These calculated values have been blurred a little, so none is exact

Task: estimate the approximate HSE06 result for a Mg atom occupying a C site beside Mg substituting for C in C [Fd-3m] (remark: Mg_C–Mg_C(+2) is lower with its parts further apart; Mg_C–Mg_C(+2) may not be converged; a lower state of Mg_C–Mg_C(+2) may be missing).
Answer: +2/-2 level, VBM-referenced 1.63 eV

Task: estimate the approximate HSE06 result for a single Mg atom replacing Hf next to Lu substituting for Hf in baddeleyite-type HfO2 (remark: the host may rearrange around Lu_Hf–Mg_Hf(+1); the host may rearrange around Lu_Hf–Mg_Hf(0)).
Answer: location of ε(+1/0) above the valence band edge 0.38 eV

Task: estimate the approximate HSE06 result for Mg substituting for Zr in baddeleyite (ZrO2) (remark: the host may rearrange around Mg_Zr(+2); the host may rearrange around Mg_Zr(+1)).
Answer: transition level above valence band (+2/+1) 0.52 eV

Q: What does approximate HSE06 give for the C-on-Al substitution and one Ca atom in place of a host Al atom side by side in α-Al2O3 [R-3c]?
A: The (0/-1) level measured from the valence band maximum is 5.19 eV.

Task: estimate the approximate HSE06 result for the nearest-neighbour configuration of Ga substituting for Al and a single N vacancy in wurtzite AlN (remark: at or just beyond a band edge in HSE06).
Answer: -2/-3 charge-state transition energy above the VBM 5.69 eV

Q: What does approximate HSE06 give for the O vacancy in the first coordination shell of an interstitial H atom in bixbyite In2O3 (remark: the atom fills the vacancy)?
A: The transition level above valence band (+3/+1) is 1.96 eV.